Estimates from a network trained on simulations (not simulated directly).

film of cubic ZrRh₃(110) on rhombohedral BaSnF₆(112̄0); ML-r2SCAN+rVV10 with HSE06 band edges (remark: this method failed a lab check); ΦBn: 0.8 eV
film of hexagonal Co(101̄0) on t-HfO₂(001); ML-r2SCAN+rVV10 with HSE06 band edges (remark: this method failed a lab check); ΦBn: 1.9 eV
P-6m2 MoP(10-11) on Cmc21 Ag2GeS3(010); ML-r2SCAN+rVV10 with HSE06 band edges (remark: this method failed a lab check); ΦBn: 0.7 eV
film of cubic LaPt₂(110) on tetragonal MgH₂(110), coincidence cell 3; ML-r2SCAN+rVV10 with HSE06 band edges (remark: this method failed a lab check); ΦBn: 1.6 eV
I4/mmm TiAl3(001) on Fm-3m PbS(111), fit 2; ML-r2SCAN+rVV10 with HSE06 band edges (remark: this method failed a lab check); ΦBn: -0.2 eV
Fm-3m ScB12(100) on R-3m RbDyS2(10-11); ML-r2SCAN+rVV10 with HSE06 band edges (remark: this method failed a lab check; 4f levels left out); ΦBn: 0.8 eV
Fm-3m Ag(111) on Cmcm InPO4(011); ML-r2SCAN+rVV10 with HSE06 band edges (remark: this method failed a lab check); ΦBn: 1.5 eV
film of body-centered cubic Ra(100) on α-GaGeTe(0001); ML-r2SCAN+rVV10 with HSE06 band edges (remark: this method failed a lab check); ΦBn: 0.4 eV
film of cubic RuAl(110) on B3 BeTe(110); ML-r2SCAN+rVV10 with HSE06 band edges (remark: this method failed a lab check); ΦBn: 1.3 eV
Pm-3m NiAl(110) on C2/m BaBiO3(111); ML-r2SCAN+rVV10 with HSE06 band edges (remark: this method failed a lab check); ΦBn: -0.2 eV
film of orthorhombic IrSi(101) on double perovskite Ca₃WO₆(101̄), coincidence cell 2; ML-r2SCAN+rVV10 with HSE06 band edges (remark: this method failed a lab check); ΦBn: 0.8 eV
film of fcc Ni(100) on cubic BaSnO₃(100); ML-r2SCAN+rVV10 with HSE06 band edges (remark: this method failed a lab check); ΦBn: -0.2 eV
film of orthorhombic ZrGe₂(010) on triclinic HfZrO₄(001) [baddeleyite (001)]; ML-r2SCAN+rVV10 with HSE06 band edges (remark: this method failed a lab check); ΦBn: 1.0 eV
film of rhombohedral Bi(0001) on hexagonal AlN(101̄0), coincidence cell 2; ML-r2SCAN+rVV10 with HSE06 band edges (remark: this method failed a lab check); ΦBn: 3.1 eV
Pnma SrRuO3(100) on P-6m2 InSe(0001); ML-r2SCAN+rVV10 with HSE06 band edges (remark: this method failed a lab check); ΦBn: -0.1 eV
Im-3m Ta(100) on R-3c NdAlO3(10-14), fit 3; ML-r2SCAN+rVV10 with HSE06 band edges (remark: this method failed a lab check; 4f levels left out); ΦBn: 1.2 eV